Crystal; Space group; Theory; Refractive index n_c at 589 nm
monoclinic Ba2Ce3S8; #12; ML-r²SCAN+rVV10 shifted to the HSE06 gap; 2.74